# Neural-network predictions for known or invented materials (not first-principles results)

[ML-DFT-HSE06] In4Ta12Sr3O26 (space group R3m): predicted electronic band gap = 0.9 eV
[ML-r²SCAN+rVV10] P63/mmc La(0001) on R-3m NaHF2(01-12) (remark: this method failed a lab check): interface separation energy = 0.5 J m-2
[ML-PBEsol + SOC] PtPd6Ti2 (space group C2/m): ρ(300 K) = 31 μΩ·cm
[ML-DFT-r2SCAN] Zn2Ni2ScLi (space group Cmmm): heat of formation = -0.3 eV per atom
[ML-r²SCAN+rVV10] amorphous InN (atomic ratio In:N = 78:22, density 2.442 g/cm³) (remark: a learned potential made the glass): energy of formation from the elements = 0.0 eV per atom
[ML-r²SCAN with HSE06 band edges] VCoSi contact on Si(100) (remark: this method failed a lab check): n-type Schottky barrier height = 0.6 eV
[ML-r²SCAN+rVV10 with HSE06 band edges] HfSiS/single-layer BiOCl (remark: this method failed a lab check): n-type Schottky barrier height = 0.1 eV
[ML-DFT-r2SCAN] VAlGa2O6 (space group Cm), temperature: 300: average LTC at 300 K excluding isotope scattering, from r2SCAN Boltzmann transport calculations = 18 W/m-K
[ML-DFT-r2SCAN] Sc2Pd3S6 (space group I-43m): ε_elec from r2SCAN = 10
[ML-r²SCAN+rVV10 with HSE06 band edges] Fm-3m YSb(100) on P21/c Ba3As14(001) (remark: this method failed a lab check): n-type Schottky barrier height = 0.5 eV
[ML-GW (G0W0 from r²SCAN)] HfGaAcO5 (space group C2/c): predicted electronic band gap = 6.1 eV
[ML-r²SCAN with HSE06 band edges] ErAu on 6H-SiC(0001) (remark: this method failed a lab check; 4f levels left out): n-type Schottky barrier height = 1.2 eV
[ML-DFT-r2SCAN] LaGd3O6 (space group R-3), (21-34)-oriented surface: IP = 4.2 eV
[ML-r²SCAN+rVV10] amorphous Ta21.6Ti4.3Bi4.6O69.5 (remark: a learned potential made the glass): dens. = 7.4 g/cm³
[an ML model of the study of adsorption in HSE06 (starting from r²SCAN's structures)] Al4Ni15V (space group P4/m), (210)-oriented surface: energy of hydrogen adsorption with the Heyd–Scuseria–Ernzerhof (HSE06) functional = -1.0 eV
[ML-DFT-r2SCAN] Mo3Ni8Ga3Ti10 (space group Pbcn): free-carrier plasma frequency = 1.8 eV